# Output of a DFT surrogate for materials that may not exist

Compound & Symmetry & System & Method & Formation enthalpy [eV] \\
\hline
HfPtGe & Pnma & neutral hafnium vacancy defect ($\mathrm{Vac_{Hf}}$), Hf-rich growth conditions & ML-r2SCAN meta-GGA & 3.06 \\
Bi$_{2}$GeTe$_{4}$ & R$\bar{3}$m & neutral tellurium vacancy defect ($\mathrm{Vac_{Te}}$), Te-rich growth conditions & ML-r²SCAN+rVV10 & 1.78 \\